According to ML-r²SCAN, the VTa–a-HfSiO$_{4}$ interface, interfacial oxygen 7 nm⁻² (remark: a learned potential made the glass) has a unrelaxed work of separation of 1.48 J/m².
At the ML-r²SCAN level, Ba13Si14O (space group C2/m) shows a formation energy of -0.69 eV per atom.
According to ML-r2SCAN with HSE06 band edges, a substitutional Pr impurity at the Ba site ($\mathrm{Pr_{Ba}}$) in dibarium trisilicate (space group P2$_{1}$, No. 4) (in the growth that favours it most) (remark: further charges may be stable) has a formation energy with Fermi level in mid gap of -0.54 eV.
At the ML-r2SCAN+rVV10 level, the cubic Fe$_{3}$O$_{4}$ (111)/cubic ZrO$_{2}$ (111) interface (remark: this method failed a lab check) shows a work of separation of 1.50 J/m².
At the ML-r2SCAN+rVV10 level, C$_{12}$H$_{32}$Se$_{2}$In$_{4}$ (space group P-1, No. 2) shows a hole mass of 6.1 m_e.
According to ML-r2SCAN+rVV10 with HSE06 band edges, the Co (0001)–ML HfS$_{2}$ interface (remark: this method failed a lab check) has an electron barrier of 0.30 eV.
At the ML-r2SCAN+rVV10 level, Mg (0001) deposited on rock salt-type TaN (110) (remark: this method failed a lab check) shows a work of separation of 2.57 J/m².
According to ML-r2SCAN+rVV10, the cubic Nb$_{3}$Sn (100)/cubic MgO (100) interface (remark: this method failed a lab check) has a work of separation of 1.13 J/m².